Estimated by a model fitted to DFT

Within ML-predicted DFT-r2SCAN, interstitial Sn (Sn_{i}) diffusion in garnet Y3Al5O12 (q=+4) is found to have a migration barrier of 1.64 eV.

Diffusion of the Ti_{Zr}-V_{Zr} complex in tetragonal ZrO2 (q=-4) was studied in surrogate DFT-r2SCAN, where its migration barrier equals 2.89 eV.

Within ML-DFT-HSE06, diffusion of the Ca_{C}-V_{C} complex in 4H-SiC (q=+2) is found to have a migration barrier of 5.22 eV.

Diffusion of the Sr_{Ge}-V_{Ge} complex in rutile GeO2 (q=-6) was studied in estimated DFT-HSE06, where its migration barrier equals 2.7 eV.

Within estimated DFT-r2SCAN, Te migration by the vacancy mechanism in Ge [Fd-3m] (diamond-cubic, on Ge's site, paired with a vacancy of Ge, charge -1) is found to have a migration barrier of 1.08 eV.

Interstitial W (W_{i}) diffusion in corundum Al2O3 (q=+1) was studied in surrogate DFT-r2SCAN, where its migration barrier equals 2.64 eV.

Within ML-predicted DFT-HSE06, interstitial Re (Re_{i}) diffusion in β-Si3N4 (q=+2) is found to have a migration barrier of 1.08 eV.

S migration by the interstitial mechanism in HfSiO4 [I41/amd] (zircon-type, charge 0) was studied in ML-predicted DFT-r2SCAN, where its migration barrier equals 0.52 eV.